Machine-learning estimates, not calculations

bixbyite In2O3, Fe_In-I_O complex by surrogate HSE06 -> energy released by the reaction Fe_In(+1) + I_O(+3) → Fe_In–I_O(+4) 0.29 eV
4H-SiC, C on Si's site next to interstitial Cl by surrogate HSE06 -> equilibrium binding energy at mid-gap 1.52 eV